Machine-learning estimates, not calculations

1. alpha-Al2O3 [R-3c], Fe on Al's site next to Fe on Al's site: ML-estimated HSE06 Eb (energy cost of separating the pair) for (Fe_Al–Fe_Al)^+ from Fe_Al^0 + Fe_Al^+ 0.25 eV
2. w-AlN, chlorine-iron pair (Cl_i–Fe_Al): surrogate HSE06 (remark: shallow levels aren't counted) E(2-/-) - E_VBM 4.06 eV
3. monoclinic HfO2, sodium-sodium pair (Na_Hf–Na_Hf): ML-estimated HSE06 (remark: shallow levels aren't counted) E(2-/-) - E_VBM 1.04 eV
4. wurtzite GaN, carbon-aluminum pair (C_i–Al_Ga): ML-HSE06 (remark: shallow levels aren't counted) E(0/+) - E_VBM 1.84 eV
5. hexagonal La2O3, gallium-aluminum pair (Ga_O–Al_La): estimated HSE06 (remark: shallow levels aren't counted) E(2-/-) - E_VBM 4.27 eV
6. 4H-SiC [P63mc], Au on C's site next to K on C's site: surrogate HSE06 (remark: shallow levels aren't counted) E(2-/-) - E_VBM 1.88 eV
7. monoclinic ZrO2, beryllium-silver pair (Be_Zr–Ag_Zr): ML-estimated HSE06 Eb (energy cost of separating the pair) for Fermi level at the conduction band minimum -0.54 eV
8. Si [Fd-3m], Hf migration by the vacancy mechanism, diamond-cubic, on Si's site, paired with a vacancy of Si, charge +1: estimated r²SCAN migration barrier 2.35 eV
9. alpha-quartz SiO2 [P3221], Be on Si's site next to Hf on Si's site: ML-HSE06 (remark: shallow levels aren't counted) E_CBM - E(2-/-) 4.43 eV
10. beta-Ga2O3, carbon-copper pair (C_i–Cu_Ga): ML-HSE06 Eb (energy cost of separating the pair) for (Cu_Ga–C_i)^- from Cu_Ga^2- + C_i^+ 1.51 eV
11. cubic Y2O3 [Ia-3], B on Y's site next to Cd on Y's site: ML-estimated HSE06 Eb (energy cost of separating the pair) for (B_Y–Cd_Y)^2+ from B_Y^+ + Cd_Y^+ 0.89 eV
12. zinc blende InP [F-43m, cubic], sodium-phosphorus pair (Na_i–P_In): surrogate HSE06 Eb (energy cost of separating the pair) for (P_In–Na_i)^3+ from P_In^2+ + Na_i^+ -0.66 eV
13. MgO [Fm-3m], Bi migration by the interstitial mechanism, rock-salt, charge +1: estimated r²SCAN migration barrier 1.08 eV
14. diamond (C), platinum-arsenic pair (Pt_C–As_C): estimated HSE06 Eb (energy cost of separating the pair) for (As_C–Pt_C)^0 from As_C^+ + Pt_C^- 1.83 eV
15. molybdenite (MoS2) [P6_3/mmc, hexagonal], rhenium-boron pair (Re_Mo–B_Mo): estimated HSE06 Eb (energy cost of separating the pair) for neutral pair from neutral constituents 1.26 eV
16. diamond-cubic Ge [Fd-3m], Zn on Ge's site next to interstitial O: ML-predicted HSE06 Eb (energy cost of separating the pair) for (Zn_Ge–O_i)^2- from Zn_Ge^2- + O_i^0 0.03 eV